an ML model of the study of adsorption in HSE06 (starting from r²SCAN+rVV10's structures) gives the (1 1 1) surface of Sc10Sb19 (P42/n, no. 86) an adsorption energy of S by HSE06 of -1.16 eV.
ML-BEEF-vdW, on RPBE's structures predicts that the (0 0 1) surface of Rh30OsSi9 (I4/m, no. 87) has an adsorption energy of H by BEEF-vdW of -0.44 eV.
ML-RPBE predicts that the (0001) surface of CaSc2Mg9 (R-3m) has an adsorption energy of H by RPBE of -0.45 eV.
an ML model of the study of adsorption in HSE06 (starting from r²SCAN's structures) predicts that the (100) surface of TiIrPdGa (I-4m2) has an adsorption energy of N by HSE06 of -0.96 eV.